Output of a DFT surrogate:

Q: What does ML-DFT (r2SCAN) give for the Pd3Y/amorphous ZrO2 interface (remark: a learned potential made the glass)?
A: The unrelaxed work of separation is 2.37 J/m².

Q: What does ML-DFT (r2SCAN) give for the largely disordered LaPt/amorphous HfO2 interface, interfacial oxygen 4.5 nm⁻² (remark: a learned potential made the glass)?
A: The unrelaxed work of separation is 3.45 J/m².